Machine-learning estimates, not calculations

Within estimated HSE06, interstitial K next to interstitial vanadium (V, which isn't a vacancy) in monoclinic HfO2 (space group P21/c) is found to have a binding energy (positive if they attract) (K_i(+1) + vanadium_i(+2) → K_i–vanadium_i(+3)) of -0.3 eV.
The C_O-Sn_Al pair in α-Al2O3 (space group R-3c) was studied in ML-predicted HSE06, where its binding energy for C_O(-2) + Sn_Al(+1) → C_O–Sn_Al(-1) equals 2.7 eV.
Substitutional Be on the Si site as a nearest neighbour of Zr substituting for Si in alpha-quartz SiO2 (space group P3221) was studied in ML-HSE06, where its binding energy at E_F = mid-gap equals 0.27 eV.